Estimated by a model fitted to DFT

Compound	Theory	Remark	Result
tantalum arsenide (101)/tantalum triselenide (001)	ML-estimated r2SCAN+rVV10	-	ideal work of separation (W_sep) 1.09 J/m^2
LaMg3(100)/silicon(100)	ML-estimated r2SCAN+rVV10	this method failed a lab check: work of separation	ideal work of separation (W_sep) 2.62 J/m^2
niobium phosphide (101)/calcium fluoride (111)	ML-estimated r2SCAN+rVV10	this method failed a lab check: work of separation	ideal work of separation (W_sep) 0.64 J/m^2
Pt3Ge(101)/vanadium(111)	ML-estimated r2SCAN+rVV10	-	ideal work of separation (W_sep) 5.25 J/m^2
LuPd(111)/ruthenium aluminide (110)	ML-estimated r2SCAN+rVV10	-	ideal work of separation (W_sep) 3.42 J/m^2
Sr3SnO(100)/potassium chloride (100)	ML-estimated r2SCAN+rVV10	this method failed a lab check: work of separation	ideal work of separation (W_sep) 0.34 J/m^2
Mo2GaC(0001)/Zr2Se(010)	ML-estimated r2SCAN+rVV10	-	ideal work of separation (W_sep) 3.68 J/m^2
YNi2(110)/nickel arsenide (10-10)	ML-estimated r2SCAN+rVV10	-	ideal work of separation (W_sep) 3.24 J/m^2
Al5C3N(0001)/rubidium selenide (111)	ML-estimated r2SCAN+rVV10	-	ideal work of separation (W_sep) 0.25 J/m^2
Cu3Au(111)/BaMg2P2(0001)	ML-estimated r2SCAN+rVV10	this method failed a lab check: work of separation	ideal work of separation (W_sep) 1.46 J/m^2
iridium(111)/diniobium carbide (0001) interface	ML-estimated r2SCAN+rVV10	this method has passed no lab check, and failed one on pairs that react	separation work 6.17 J/m^2
barium zinc oxysulfide (011)/NaInSe2(01-12)	ML-estimated r2SCAN+rVV10	-	ideal work of separation (W_sep) 0.56 J/m^2
magnesium aluminate (100)/copper gallium oxide (01-12)	ML-estimated r2SCAN+rVV10	-	ideal work of separation (W_sep) 1.85 J/m^2
I4/mmm HfH2(101) on Pm-3m K3OI(100)	ML-estimated r2SCAN+rVV10	this method failed a lab check: work of separation	ideal work of separation (W_sep) 1.01 J/m^2
β-W(111)/titanium trialuminide (101)	ML-estimated r2SCAN+rVV10	-	ideal work of separation (W_sep) 4.92 J/m^2
CoPt(100)/mercuric fluoride (110)	ML-estimated r2SCAN+rVV10	this method failed a lab check: work of separation	ideal work of separation (W_sep) 2.45 J/m^2